Approximate values from a learned model (not simulated directly):

* film of Ta(110) on anti-CdI2-structured Nb2C(01−11): ML-r2SCAN+rVV10 (remark: this method failed a lab check) contact angle 56 degrees
* film of CuPd(110) on rhombohedral perovskite-structured LaAlO3(10−10): ML-r2SCAN+rVV10 (remark: this method failed a lab check) contact angle 114 degrees
* Au(111) on ReO3(110) (rhenium trioxide structure): ML-r2SCAN+rVV10 (remark: this method failed a lab check) contact angle 131 degrees
* film of Na(110) on Ti-terminated 211 MAX-structured Ti2SC(0001): ML-r2SCAN+rVV10 (remark: this method failed a lab check) contact angle 0 degrees